Surrogate-model predictions

We ran ML-estimated r2SCAN+rVV10 on a D03 Fe3Si(110)/orthorhombic InS(010) junction (remark: this method failed a lab check: work of separation) and found that its work of separation is 2.4 J m⁻².

When Fd-3m HfMo2(111) on P-3m1 Hf2N2S(0001) is calculated with ML-estimated r2SCAN+rVV10 (remark: this method failed a lab check: work of separation), the work of separation is 3.1 J m⁻².

When Pm-3m ScRh3(111) on P42/mnm TiO2(110) is calculated with ML-estimated r2SCAN+rVV10 (remark: this method failed a lab check: work of separation), the work of separation is 1.6 J m⁻².

When a tetragonal Mo5Ge3(100)/orthorhombic Ca3VN3(100) junction is calculated with ML-estimated r2SCAN+rVV10 (remark: this method failed a lab check: work of separation), the work of separation is 2.8 J m⁻².

We ran ML-estimated r2SCAN+rVV10 on Pm-3m MgAu(100) on P4/mmm TiAlN2(110) [rock salt (100)] and found that its work of separation is 1.3 J m⁻².

When a CsCl-type TiTc(110)/orthorhombic Ir2Si(010) junction is calculated with ML-estimated r2SCAN+rVV10, the work of separation is 5.9 J m⁻².

We ran ML-estimated r2SCAN+rVV10 on a rutile-type RuO2(110)/tetragonal CoPt(100) junction and found that its work of separation is 2.5 J m⁻².

We ran ML-estimated r2SCAN+rVV10 on a rhombohedral RbDyS2(11-20)/orthorhombic SnS(100) junction and found that its work of separation is 0.5 J m⁻².

We ran ML-estimated r2SCAN+rVV10 on a face-centered cubic Pd(111)/monoclinic Al2Ge2O7(11-1) junction (remark: this method failed a lab check: work of separation) and found that its work of separation is 1 J m⁻².

When an orthorhombic CaAg(010)/hexagonal CrSb(0001) junction is calculated with ML-estimated r2SCAN+rVV10, the work of separation is 1.7 J m⁻².

When P-6m2 LiPd(0001) on P42/mnm TiO2(110) is calculated with ML-estimated r2SCAN+rVV10 (remark: this method failed a lab check: work of separation), the work of separation is 2.6 J m⁻².

When a tetragonal WSi2(110)/cubic TiRu(110) junction is calculated with ML-estimated r2SCAN+rVV10, the work of separation is 4.7 J m⁻².

When a tetragonal PaAs2(001)/orthorhombic Y3Ge5(011) junction is calculated with ML-estimated r2SCAN+rVV10, the work of separation is 1.3 J m⁻².

We ran ML-estimated r2SCAN+rVV10 on an α-B6O(10-11)/cubic KCl(100) junction and found that its work of separation is 0.6 J m⁻².

When a cubic C(110)/monoclinic V2O5(001) junction is calculated with ML-estimated r2SCAN+rVV10, the work of separation is 1.1 J m⁻².

We ran ML-estimated r2SCAN+rVV10 on an orthorhombic HfSi(210)/tetragonal MoO2(100) junction and found that its work of separation is 1.9 J m⁻².

When a rhombohedral RbDyO2(10-14)/orthorhombic K2Se3(100) junction is calculated with ML-estimated r2SCAN+rVV10, the work of separation is 0.4 J m⁻².

We ran ML-estimated r2SCAN+rVV10 on Fd-3m YPt2(110) on P2/c InTaO4(110) (remark: this method failed a lab check: work of separation) and found that its work of separation is 2.8 J m⁻².

When P63/mmc Mo2GaC(0001) on Fm-3m Rh(111) is calculated with ML-estimated r2SCAN+rVV10, the work of separation is 5.8 J m⁻².

When Mg(0001) on top of molybdenum disilicide-type MoSi2(110) is calculated with ML-estimated r2SCAN+rVV10 (remark: this method has passed no lab check, and failed one on pairs that react), the work of separation is 2 J m⁻².

We ran ML-estimated r2SCAN+rVV10 on a tetragonal TiH2(101)/hexagonal GaN(0001)A junction (remark: this method failed a lab check: work of separation) and found that its work of separation is 3 J m⁻².

We ran ML-estimated r2SCAN+rVV10 on V(110) on YB-ended YB2(11−21) (aluminium diboride structure) (remark: this method has passed no lab check, and failed one on pairs that react) and found that its work of separation is 4.3 J m⁻².

When a cubic Mo3Ge(100)/cubic FeSi(100) junction is calculated with ML-estimated r2SCAN+rVV10 (remark: this method failed a lab check: work of separation), the work of separation is 4.2 J m⁻².

When a hexagonal Zr5Si3(10-10)/hexagonal TaSi2(10-10) junction is calculated with ML-estimated r2SCAN+rVV10, the work of separation is 4.1 J m⁻².

We ran ML-estimated r2SCAN+rVV10 on Pbcn FeAl3Si2(001) on Pm-3m SrMg(110) and found that its work of separation is 2.1 J m⁻².

We ran ML-estimated r2SCAN+rVV10 on a rhombohedral Ni3Se2(11-20)/trigonal CuScS2(11-20) junction (remark: this method failed a lab check: work of separation) and found that its work of separation is 1.7 J m⁻².

When Fm-3m LiI(100) on Immm Na2PtO2(001) is calculated with ML-estimated r2SCAN+rVV10, the work of separation is 0.4 J m⁻².

We ran ML-estimated r2SCAN+rVV10 on Pmmn Cu3Al(001) on Pm-3n V3Sn(110) and found that its work of separation is 3.8 J m⁻².

We ran ML-estimated r2SCAN+rVV10 on Pt(001) on top of Si-terminated W5Si3-type Mo5Si3(110) (remark: this method has passed no lab check, and failed one on pairs that react) and found that its work of separation is 4.4 J m⁻².

When Pbcn Mo2C(111) on P42/mnm IrO2(100) is calculated with ML-estimated r2SCAN+rVV10, the work of separation is 4.2 J m⁻².

When an orthorhombic Mo2C(010)/tetragonal MnIr(112) junction is calculated with ML-estimated r2SCAN+rVV10, the work of separation is 4.3 J m⁻².

We ran ML-estimated r2SCAN+rVV10 on an orthorhombic CuTe(001)/hexagonal Nb3Se4(10-10) junction and found that its work of separation is 0.8 J m⁻².